Machine-learning estimates, not calculations

Calculations on ZnO(0001)A/InGaO₃(0001) with ML-estimated r2SCAN+rVV10 yield a work of separation of 1.9 J/m2.

With ML-estimated r2SCAN+rVV10, we obtain for Au(111)/RbI(110) (remark: this method failed a lab check: work of separation) a work of separation of 0.5 J/m2.

With ML-estimated r2SCAN+rVV10, we obtain for the Ba(110)/B-terminated ZrB₂(0001) (aluminium diboride type) interface (remark: this method has passed no lab check, and failed one on pairs that react) a work of separation of 3.2 J/m2.

Calculations on Fd-3m LiGa(111) on P63mc MgTe(10-10) with ML-estimated r2SCAN+rVV10 (remark: this method failed a lab check: work of separation) yield a work of separation of 0.7 J/m2.

Calculations on VN(100)/Zr(0001) with ML-estimated r2SCAN+rVV10 yield a work of separation of 3.5 J/m2.

With ML-estimated r2SCAN+rVV10, we obtain for TeO₃(011̄2)/K₂PdCl₄(001) a work of separation of 0.6 J/m2.

Calculations on HoS(100)/Ag(100) with ML-estimated r2SCAN+rVV10 yield a work of separation of 1.4 J/m2.

Calculations on GaS(0001)/RbDyS₂(0001) with ML-estimated r2SCAN+rVV10 yield a work of separation of 0.2 J/m2.

With ML-estimated r2SCAN+rVV10, we obtain for In(001)/ErAs(100) a work of separation of 0.8 J/m2.

Calculations on Mn₅Ge₃(101̄0)/Pd₂Ge(101̄0) with ML-estimated r2SCAN+rVV10 yield a work of separation of 2.6 J/m2.

With ML-estimated r2SCAN+rVV10, we obtain for Nb(110)/K₂SiF₆(110) (remark: this method failed a lab check: work of separation) a work of separation of 0.5 J/m2.

With ML-estimated r2SCAN+rVV10, we obtain for the Al(111)/HfSi(210) (FeB type) interface (remark: this method has passed no lab check, and failed one on pairs that react) a work of separation of 2.3 J/m2.

With ML-estimated r2SCAN+rVV10, we obtain for NiAl(110)/Hf₅Al₃N(101̄0) a work of separation of 3.3 J/m2.

Calculations on PtCoO₂(011̄2)/ZnCN₂(110) with ML-estimated r2SCAN+rVV10 (remark: this method failed a lab check: work of separation) yield a work of separation of 1.2 J/m2.

With ML-estimated r2SCAN+rVV10, we obtain for ZrSi(010)/PdCu₃(100) a work of separation of 4.1 J/m2.

With ML-estimated r2SCAN+rVV10, we obtain for TiTe₂(0001)/tetragonal PbTiO₃(210) (remark: this method failed a lab check: work of separation) a work of separation of 0.3 J/m2.

With ML-estimated r2SCAN+rVV10, we obtain for ZrRu(110)/rhombohedral Al₂O₃(0001) (remark: this method failed a lab check: work of separation) a work of separation of 2.1 J/m2.

Calculations on Fe(110)/Sr₃As₄(010) with ML-estimated r2SCAN+rVV10 (remark: this method failed a lab check: work of separation) yield a work of separation of 1.5 J/m2.

Calculations on Co₂MnSi(110)/V₂Se₉(110) with ML-estimated r2SCAN+rVV10 (remark: this method failed a lab check: work of separation) yield a work of separation of 1.8 J/m2.

With ML-estimated r2SCAN+rVV10, we obtain for CaTiO₃(001)/SiGe(110) a work of separation of 1.8 J/m2.